Crystal & Symmetry & Theory & Static k value \\
\hline
Ag4HfTe4 & P-43m & ML-DFT (r2SCAN) & 8 \\
Ca$_{3}$Zn$_{2}$Cd$_{5}$Te$_{5}$Se$_{5}$ & Pmn2$_{1}$ & ML-r2SCAN and r2SCAN+rVV10 & 10 \\
iridium yttrium oxide (IrYO$_{3}$) & R$\bar{3}$ & ML-hybrid DFT (HSE06) & 13 \\
Ba$_{2}$In(CO$_{3}$)$_{3}$F & P2$_{1}$/m & ML-DFT (r2SCAN) & 9 \\
lanthanum bismuth selenide (LaBi$_{3}$Se$_{6}$) & R3m & ML-r2SCAN+rVV10 & 41 \\
Ca$_{2}$SrTeO$_{6}$ & R$\bar{3}$ & ML-hybrid DFT (HSE06) & 14 \\
YPO$_{2}$S$_{2}$ & P$\bar{1}$ & ML-r2SCAN and r2SCAN+rVV10 & 9 \\
Cs$_{2}$GeTe$_{3}$ & C2/m & ML-r2SCAN and r2SCAN+rVV10 & 8 \\